The numbers that follow are not calculations or measurements: all are machine-learned estimates of what the specified method would give. Some random noise has been added.

We report the ML-predicted r2SCAN+rVV10 relaxed film-substrate work of separation for a film of Pd(111) on rutile-type RuO2(110) with 7.7e14 atoms/cm² of Zr at the interface (remark: this method has passed no lab check, and failed one on pairs that react) as 2.7 J/m².
For reference, the ML-predicted r2SCAN relaxed work of separation for aluminium diboride-type ScB2(10-11) coated with Ca(001), with a sheet density of 8.8e14 P atoms per cm² at the boundary (remark: not checked against measurements) is about 0.9 J/m².
At the ML-predicted r2SCAN level, the minimum segregation energy (interface minus semiconductor interior, at the most favourable site) for the amorphous La0.6Al0.4O1.5/Ge(001) heterointerface hosting interstitial Cl (remark: an idealized interface; a learned potential made the glass) is about -3.55 eV.
The ML-predicted r2SCAN data give the work of separation (relaxed separated slabs minus the joined interface, per unit area, with the impurity on its preferred side) for K(110) bonded to YB6(111) (calcium hexaboride structure) with F at 6.2 atoms per nm² in between (remark: not checked against measurements) as 0.4 J/m2.
ML-predicted r2SCAN predicts the segregation energy (dopant energy at the best interface site minus that inside the semiconductor) for a substitutional Mg atom at the interface of Hf2Au on Si(110) (remark: an idealized interface) to be about -2.6 eV.
The entry for an interface between Y (hcp) and Si(110) containing a substitutional As atom (remark: an idealized interface) records the ML-predicted r2SCAN segregation energy (best interface site versus semiconductor bulk, negative values favour pile-up) as -0.83 eV.
At the ML-predicted HSE06 level, the neutral-pair binding energy for a pair of adjacent defects in germanium comprising an interstitial Pd atom and the W_i defect is 0.8 eV.
The ML-predicted HSE06 prediction for the pairwise binding energy of Sb substituting for O directly beside Sc at a site normally held by Be in wurtzite BeO (remark: all defects neutral) is about 3.2 eV.
ML-predicted HSE06 | the nearest-neighbour configuration of O substituting for Ge and substitutional Sb on the Si site in SiGe | binding energy (drop in energy from two distant neutral defects to one neutral pair) | 1.1 eV
ML-predicted HSE06 neutral binding energy (referenced to the two isolated neutral defects, positive if pairing is favoured) for a single Ni atom replacing In paired with a vacancy on the O sublattice at nearest-neighbour distance in In2O3 (Ia-3): 1.1 eV.
With the ML-predicted HSE06 functional, the pair binding strength (energy by which the neutral pair lies below its separate neutral constituents) for zinc-blende ZnTe with Sb on the Te sublattice sitting right next to Si on the Te sublattice works out to 0.19 eV.
